Learned estimates of DFT results for materials that may not exist.

Formula & Space group & Case & Method & Result \\
\hline
triclinic Li2Mg2Ge5O13 & P-1 & temperature: 300 & ML-r²SCAN & isotope-pure κph at T = 300 K, averaged over directions (BTE, r2SCAN) 1.79 W/m-K \\
Ca2Hf2Ge3BiSbO15 & P-1 & temperature: 300 & ML-r²SCAN & isotope-pure κph at T = 300 K, averaged over directions (BTE, r2SCAN) 1.43 W/m-K \\
monoclinic Rb2TaAl7Br4N6O3 & Cc & at 300 K & ML-r²SCAN & κ_lat without phonon-isotope scattering 2.66 W/m-K \\
orthorhombic MnCrO4 (manganese chromate) & Cmcm & at 300 K & ML-r²SCAN+U & κ_lat without phonon-isotope scattering 6.4 W/m-K \\
hexagonal CdGeTeO6 & P-6c2 & - & ML-r²SCAN & isotope-pure κph at T = 300 K, averaged over directions (BTE, r2SCAN) 10.5 W/m-K \\
trigonal Co3Pt4O8Cl6 & P-3 & at 300 K & ML-r²SCAN+U+rVV10 & κ_lat without phonon-isotope scattering 10.8 W/m-K \\
rhombohedral Tc2TeSe2O & R-3c & temperature: 300 & ML-r²SCAN+rVV10 & isotope-pure κph at T = 300 K, averaged over directions (BTE, r2SCAN) 21.6 W/m-K \\
BaGa2GeTeSe8 & Cc & at 300 K & ML-r²SCAN+rVV10 & κ_lat without phonon-isotope scattering 0.47 W/m-K \\
triclinic Mg2Si15Ge4 & P-1 & at 300 K & ML-r²SCAN & κ_lat without phonon-isotope scattering 6.3 W/m-K \\
SmPO4 & P2/c & at 300 K & ML-r²SCAN & κ_lat without phonon-isotope scattering 6.4 W/m-K \\
orthorhombic ordered In0.4Al0.6N & Imma & temperature: 300 & ML-r²SCAN & isotope-pure κph at T = 300 K, averaged over directions (BTE, r2SCAN) 22.4 W/m-K \\
trigonal Ca3Al3Ge2TaO14 & P321 & at 300 K & ML-r²SCAN & κ_lat without phonon-isotope scattering 1.45 W/m-K \\